Calculated results with some random noise added

* C in Fd-3m, Sn at a site normally held by C immediately neighbouring the Be_C substitutional defect: approximate HSE06 pair binding energy for a Fermi level at the conduction band's bottom -1.13 eV
* hexagonal La2O3 in P-3m1, single H interstitial adjacent to a single Hf atom replacing La: approximate HSE06 fixed-charge binding energy (q = +2) 0.53 eV
* monoclinic HfO2, Ti_Hf-O_i pair: approximate HSE06 binding energy of the complex formed via Ti_Hf(0) + O_i(+1) → Ti_Hf–O_i(+1) 0.18 eV
* c-In2O3, Ge_In-Ge_In complex: approximate HSE06 complex binding energy with E_F at mid-gap -0.55 eV
* silicon, nearest-neighbour pair of an interstitial F atom and Sn occupying one Si site: approximate HSE06 pair binding energy (Sn_Si(0) + F_i(+1) → Sn_Si–F_i(+1)) 0.12 eV
* alpha-Al2O3 in R-3c, substitutional Cl on the O site adjacent to H at an interstitial site: approximate HSE06 complex binding energy for total charge +2 0.27 eV
* 2H-AlN, B on Al's site next to a vacancy of Al: approximate HSE06 (remark: B_Al–v_Al can rearrange into a lower defect; v_Al can rearrange into a lower defect) binding energy of the complex formed via B_Al(0) + v_Al(-3) → B_Al–v_Al(-3) 0.44 eV
* β-Ga2O3, N_O-H_i complex: approximate HSE06 binding energy for E_F pinned at the conduction band's bottom 1.56 eV
* crystalline InGaZnO4, with Ga and Zn ordered in rows, Al_Zn-V_Zn pair: approximate HSE06 energy gain upon Al_Zn(+1) + v_Zn(-2) → Al_Zn–v_Zn(-1) 0.84 eV
* wurtzite GaN, 1NN complex of a single B atom replacing Ga with As substituting for N: approximate HSE06 neutral-state association energy 1.06 eV
* α-quartz SiO2, Ge substituting for Si paired with a vacancy on the Si site: approximate HSE06 (remark: Ge_Si–v_Si can rearrange into a lower defect) fixed-charge binding energy (q = 0) 0.57 eV
* germanium, substitutional arsenic on the germanium sublattice next to an extra, interstitial hydrogen atom: approximate HSE06 binding energy with the Fermi level at the conduction band's bottom 0.61 eV
* 2H-MoS2 in P63/mmc, complex of selenium at a sulfur site and tantalum in place of one molybdenum atom: approximate HSE06 binding energy (positive if they attract) (Fermi level at the conduction band's bottom) 0.03 eV
* HfSiO4 in I41/amd, nearest-neighbor pair of substitutional B on the Si sublattice and an Al atom occupying a Si site: approximate HSE06 (remark: Al_Si–B_Si can rearrange into a lower defect) binding energy (attraction positive) for Al_Si(-1) + B_Si(-1) → Al_Si–B_Si(-2) -0.12 eV
* 4H-SiC, complex of Mg at a Si site and P in place of one Si atom: approximate HSE06 binding energy (attraction positive) for Mg_Si(0) + P_Si(+1) → Mg_Si–P_Si(+1) -0.41 eV
* zinc-blende GaAs, N on the As sublattice paired with Sn on the Ga sublattice at nearest-neighbour distance: approximate HSE06 binding energy for N_As(0) + Sn_Ga(+1) + e⁻ → N_As–Sn_Ga(0) 0.35 eV